A fitted model's guesses for materials that may not exist (not simulated directly)

A U monovacancy in tetragonal UNa4KO8 [I4/m, no. 87] was studied in ML-r²SCAN with HSE06 band edges (remark: further charges may be stable), where its transition level above valence band (0/-1) equals 1.89 eV.

Within ML-r²SCAN+rVV10, the Ni(001)–IrO2(110) interface (remark: this method failed a lab check) is found to have a work of separation of 3.12 J/m².

The (001) surface of CsYbFe4As4 [P4/mmm] was studied in an ML model of the study of adsorption in HSE06+D4 (starting from r²SCAN's structures), where its adsorption energy of O by HSE06+D4 equals 0.56 eV.

ScPt(110) deposited on GaAs(110), fit 2 was studied in ML-r²SCAN+rVV10 with HSE06 band edges (remark: this method failed a lab check), where its electron barrier equals 0.58 eV.